Ba2Pt (P-3m1) by ML-r2SCAN → phonon-limited resistivity at 300 K 24.3 μΩ cm
Ca8Cu8Si3Ge9 (P4/mmm) by ML-PBEsol → phonon-limited resistivity at 300 K 25.8 μΩ cm
LiReIrRh4 (R3m) by ML-r2SCAN → phonon-limited resistivity at 300 K 15.8 μΩ cm
Al8Ho3Tm (R3m, rhombohedral) by ML-r2SCAN → phonon-limited resistivity at 300 K 30.9 μΩ cm
Pr4IrAl3As16 (R3m) by ML-r2SCAN → phonon-limited resistivity at 300 K 94 μΩ cm
FeNb7SmC4 (Amm2, orthorhombic) by ML-PBEsol → phonon-limited resistivity at 300 K 92 μΩ cm
Mg2Ba5 (Ibam, orthorhombic) by ML-r2SCAN → phonon-limited resistivity at 300 K 149 μΩ cm
ordered TiGe0.25Si0.75 (P2_1/m, monoclinic) by ML-r2SCAN → phonon-limited resistivity at 300 K 23.9 μΩ cm
TcScZr2Ca2O7 (I-4m2, tetragonal) by ML-r2SCAN → phonon-limited resistivity at 300 K 48 μΩ cm
Ga4Fe5Co6Ge3 (P4/mmm) by ML-PBEsol → phonon-limited resistivity at 300 K 22.8 μΩ cm
In4Ni3Rb (R-3m, rhombohedral) by ML-r2SCAN → phonon-limited resistivity at 300 K 19.1 μΩ cm
Nb2Ca2O6F (I4_122, tetragonal) by ML-r2SCAN → phonon-limited resistivity at 300 K 81 μΩ cm
SnZn5P (P4/mmm, tetragonal) by ML-PBEsol + spin-orbit coupling → phonon-limited resistivity at 300 K 18.4 μΩ cm
MoMn3 (P4/mmm, tetragonal) by ML-PBEsol + spin-orbit coupling → phonon-limited resistivity at 300 K 47 μΩ cm
Pt5CuIn4 (Cm) by ML-r2SCAN → phonon-limited resistivity at 300 K 9.4 μΩ cm
ScC4Sn3 (I4/mmm) by ML-r2SCAN → phonon-limited resistivity at 300 K 20.4 μΩ cm